Learned estimates of DFT results for materials that may not exist (not first-principles results)

FrAg2Br3 (space group Cmcm) was studied in ML-r2SCAN+rVV10, where its estimated band gap equals 2.42 eV.

InGaP2 (001) covered by ZrTe3 was studied in ML-r2SCAN with HSE06 band edges (remark: this method failed a lab check), where its electron injection barrier equals 0.92 eV.

C on Te's site in MgMoTeO6 (space group P21212) was studied in ML-DD-RSH-CAM (remark: further charges may be stable), where its E(-1/0) - E_VBM equals 3.69 eV.

Within an ML model of the study of adsorption in HSE06 (starting from r2SCAN's structures), the (100) face of cubic Zr7ReGe8 (space group Fm-3m, no. 225) is found to have a H adsorption energy (HSE06) of -0.64 eV.

Within ML-r2SCAN+rVV10, amorphous tantalum bismuth lanthanum oxide (Ta0.59Bi0.24La0.17O2.09) (remark: a learned potential made the glass) is found to have a modulus of elasticity of 76 GPa.

Within ML-DFT (r2SCAN), rhombohedral Pa2O4S (space group R-3m, no. 166) is found to have an estimated band gap of 1.51 eV.

cubic ordered MgSe0.75S0.25 (space group Pm-3m, no. 221) was studied in ML-r2SCAN+rVV10, where its bulk modulus equals 71 GPa.

orthorhombic Ag4AuF5 (space group Immm, no. 71) was studied in ML-DFT (r2SCAN), where its ħω_p equals 0.82 eV.

Within ML-r2SCAN with HSE06 band edges, ZnTe (110) covered by Hf2Pd (remark: this method failed a lab check) is found to have an electron injection barrier of 0.87 eV.

Within ML-DFT (r2SCAN), tetragonal ScFe (space group P4_2/n, no. 86) is found to have an average linear thermal expansion coefficient at room temperature of 10.5 ×10⁻⁶ K⁻¹.

amorphous Se-Sb (41 at.% Sb, balance Se) was studied in ML-DFT (r2SCAN) (remark: a learned potential made the glass), where its εs equals 28.4.

Within ML-DFT (r2SCAN), monoclinic Na6Be3Si3H3IrO15 (space group P2_1/c, no. 14) is found to have a hole effective mass mp* of 15.1 m₀.

Within ML-r2SCAN+rVV10, Fm-3m Cu(100) on R-3m KLaO2(10-14) (remark: this method failed a lab check) is found to have an ideal work of separation of 0.89 J/m2.

Within ML-r2SCAN+rVV10 with HSE06 band edges, PbS (110) [Fm-3m] on a ThS2 (100) [Pnma] substrate is found to have a valence band offset Ev(film) − Ev(substrate) of 1.18 eV.

amorphous Bi62Si19N13Ca6 oxide was studied in ML-r2SCAN+rVV10 (remark: a learned potential made the glass), where its per-atom formation energy equals -1.82 eV per atom.

Within ML-r2SCAN+rVV10, Cu (111) deposited on RuSi (110) (caesium chloride structure) (remark: this method failed a lab check) is found to have an ideal work of separation of 3.32 J/m2.